Learned estimates of DFT results for real and hypothetical materials (not first-principles results):

Ba2CaIn2As4 [C2/m] | ML-r2SCAN+rVV10 | predicted band-gap deformation potential dE_g/d ln V: 1.13 eV
Bi2V2O7 [Fd-3m] | ML-r2SCAN+U | predicted band-gap deformation potential dE_g/d ln V: 0.85 eV
Y6O [R-3m] | ML-r2SCAN | predicted band-gap deformation potential dE_g/d ln V: 0.52 eV
In4Ti3O12 [C2/m] | ML-r2SCAN | predicted band-gap deformation potential dE_g/d ln V: -3.77 eV
RuS(PS4) [C2/c] | ML-r2SCAN | predicted band-gap deformation potential dE_g/d ln V: 0.91 eV
Na5Pr4Sn4O16Br [I-4] | ML-r2SCAN (remark: 4f levels left out) | predicted band-gap deformation potential dE_g/d ln V: -5.99 eV
rhombohedral NdCr3(BO3)4 | ML-r2SCAN+U (remark: 4f levels left out) | predicted band-gap deformation potential dE_g/d ln V: -4.07 eV
AgAl3As2Se2 [P-4m2] | ML-r2SCAN | predicted band-gap deformation potential dE_g/d ln V: -2.98 eV
CeSn2Se4 [Pbam] | ML-r2SCAN+rVV10 | predicted band-gap deformation potential dE_g/d ln V: 1.86 eV
Sr2MnZrO6 [P4/mmm] | ML-r2SCAN+U | predicted band-gap deformation potential dE_g/d ln V: -4.84 eV
CaCoTiO(PO4)2 [Pnma] | ML-r2SCAN+U | predicted band-gap deformation potential dE_g/d ln V: 1.90 eV
CsK2Na3Fe3O6 [P-3m1] | ML-r2SCAN+U | predicted band-gap deformation potential dE_g/d ln V: -2.97 eV